Calculated results with some random noise added

Calculations on As on N's site next to interstitial N in wurtzite GaN [P63mc] with approximate hybrid DFT (HSE06) yield a complex binding energy (positive = bound) for As_N[0] + Nᵢ[0] -> (As_N-Nᵢ)[0] of -0.73 eV. Calculations on Al on Hf's site next to La on Zr's site in HfZrO4 [Pc] (an ordered alloy) with approximate hybrid DFT (HSE06) (remark: the host may rearrange around Al_Hf–La_Zr(+1); a lower state of Al_Hf–La_Zr(+1) may be missing; Al_Hf–La_Zr(0) can rearrange into a lower defect; the host may rearrange around Al_Hf–La_Zr(0); Al_Hf–La_Zr can rearrange into a lower defect) yield a donor level (+/0) above Ev of 1.43 eV. With approximate hybrid DFT (HSE06), we obtain for P on C's site next to a vacancy of C in 4H-SiC [P63mc] a transition level (+/−) below Ec of 0.44 eV. With approximate hybrid DFT (HSE06), we obtain for a Si–Ti defect pair (SiHf–TiHf) in monoclinic HfO₂ a double acceptor level (−/2−) above Ev of 4.66 eV.